an ML model of a learned potential gives Si$_{0.81}$Al$_{0.19}$O$_{1.91}$ glass a density of 2.25 g/cm³.
an ML model of a learned potential gives silicon tantalum oxynitride glass (Si$_{0.59}$Ta$_{0.41}$O$_{1.103}$N$_{0.735}$) a density of 4.94 g/cm³.